Neural-network predictions for real and hypothetical materials

We ran ML-r2SCAN+rVV10 on Al1 Cr1 S3 in No. 36 and found that its effective hole mass for density of states calculations is 2.7 m₀.